Surrogate-model predictions

Within ML-r2SCAN+rVV10, HfB12(100) [Fm-3m] grown on SnO(001) [P4/nmm] (remark: this method failed a lab check: work of separation) is found to have a W_sep of 1.18 J/m2.

HfH2(112) [I4/mmm] grown on Ti2InN(0001) [P63/mmc] was studied in ML-r2SCAN+rVV10, where its W_sep equals 2.83 J/m2.

Within ML-r2SCAN+rVV10, Pt(111) on N-ended Ta2N(0001) (ε-Fe2N structure) (remark: this method has passed no lab check, and failed one on pairs that react) is found to have a W_sep of 2.52 J/m2.

Within ML-r2SCAN+rVV10, LiTaO3(11−20) with a Be(0001) overlayer (remark: this method failed a lab check: a work of adhesion's change between two substrates) is found to have a W_sep of 1.28 J/m2.

Bi2Se3(0001) [R-3m] grown on Mg2NF(101) [I41/amd] was studied in ML-r2SCAN+rVV10, where its W_sep equals 0.45 J/m2.

YP(100) [Fm-3m] grown on Rh(100) [Fm-3m] was studied in ML-r2SCAN+rVV10, where its W_sep equals 3.23 J/m2.

Within ML-r2SCAN+rVV10, Fm-3m Ca(111) on Pm-3m YPt3(110) is found to have a W_sep of 3.68 J/m2.

Within ML-r2SCAN+rVV10, Si-terminated V3Si(111) with a Hf(0001) overlayer (remark: this method has passed no lab check, and failed one on pairs that react) is found to have a W_sep of 4.02 J/m2.

YNbO4(010) [C2/c] grown on InN(10-10) [P63mc] was studied in ML-r2SCAN+rVV10, where its W_sep equals 0.78 J/m2.

Within ML-r2SCAN+rVV10, LaInO3(010) with a CuPd(110) overlayer (remark: this method failed a lab check: a work of adhesion's change between two substrates) is found to have a W_sep of 1.95 J/m2.

Within ML-r2SCAN+rVV10, W(110) [Im-3m] grown on LiZn(100) [Fd-3m] is found to have a W_sep of 2.86 J/m2.

Within ML-r2SCAN+rVV10, Y3TaO7(110) [C2221] grown on ThS2(001) [Pnma] is found to have a W_sep of 1.6 J/m2.

LaGa2(10-11) [P6/mmm] grown on TaN(11-20) [P-62m] was studied in ML-r2SCAN+rVV10, where its W_sep equals 2.02 J/m2.

Within ML-r2SCAN+rVV10, Ti2GaC(0001) [P63/mmc] grown on PbTe(110) [Fm-3m] (remark: this method failed a lab check: work of separation) is found to have a W_sep of 2.15 J/m2.

P63/mmc PtSb(10-11) on P6422 TaSi2(10-11) was studied in ML-r2SCAN+rVV10, where its W_sep equals 2.7 J/m2.

Within ML-r2SCAN+rVV10, Zr3Al3C5(0001) [P63/mmc] grown on Ba3Nb2O8(01-12) [R-3m] (remark: this method failed a lab check: work of separation) is found to have a W_sep of 1.11 J/m2.

Within ML-r2SCAN+rVV10, Zn(0001) [P63/mmc] grown on Hf(10-11) [P63/mmc] is found to have a W_sep of 2.94 J/m2.

Within ML-r2SCAN+rVV10, Cmcm TiSi2(021) on Immm Na2PtO2(011) (remark: this method failed a lab check: work of separation) is found to have a W_sep of 0.67 J/m2.

MoP(0001) [P-6m2] grown on Nb3Pt(100) [Pm-3n] was studied in ML-r2SCAN+rVV10, where its W_sep equals 5 J/m2.

Ba2Nb5O9(001) [P4/mmm] grown on MgGeAs2(110) [I-42d] was studied in ML-r2SCAN+rVV10 (remark: this method failed a lab check: work of separation), where its W_sep equals 1.07 J/m2.

Within ML-r2SCAN+rVV10, ZnF2(110) with a La(111) overlayer (remark: this method failed a lab check: a work of adhesion's change between two substrates) is found to have a W_sep of 2.15 J/m2.

P-3m1 MgO2H2(0001) on P-6m2 GaSe(0001) was studied in ML-r2SCAN+rVV10, where its W_sep equals 0.19 J/m2.

B-terminated W2B(001) with a V(110) overlayer was studied in ML-r2SCAN+rVV10 (remark: this method has passed no lab check, and failed one on pairs that react), where its W_sep equals 5.73 J/m2.

Within ML-r2SCAN+rVV10, Sr3SnO(110) [Pm-3m] grown on AgScSe2(10-12) [P-3m1] (remark: this method failed a lab check: work of separation) is found to have a W_sep of 0.86 J/m2.

SrBiO3(011) [P21/c] grown on CsCl(110) [Pm-3m] was studied in ML-r2SCAN+rVV10, where its W_sep equals 0.4 J/m2.

Nb2Se(100) [C2/m] grown on Co2AlSi2(0001) [P-3m1] was studied in ML-r2SCAN+rVV10, where its W_sep equals 1.95 J/m2.

Within ML-r2SCAN+rVV10, Nb6C5(11-1) [C2/m] grown on Hf2Ge(211) [I4/mcm] is found to have a W_sep of 3.76 J/m2.

Within ML-r2SCAN+rVV10, CoGe(001) [C2/m] grown on RbF(100) [Fm-3m] (remark: this method failed a lab check: work of separation) is found to have a W_sep of 0.73 J/m2.

BeO2H2(001) [P212121] grown on CaBr2(110) [Pnnm] was studied in ML-r2SCAN+rVV10, where its W_sep equals 0.55 J/m2.

Within ML-r2SCAN+rVV10, WC(10-11) [P-6m2] grown on IrO2(100) [P42/mnm] is found to have a W_sep of 4.16 J/m2.

P63/mmc Ru(10-11) on F-43m YPtSb(110) was studied in ML-r2SCAN+rVV10 (remark: this method failed a lab check: work of separation), where its W_sep equals 3.05 J/m2.

Y(0001) on MoO2(010) (tugarinovite structure) was studied in ML-r2SCAN+rVV10 (remark: this method has passed no lab check, and failed one on pairs that react), where its W_sep equals 3.68 J/m2.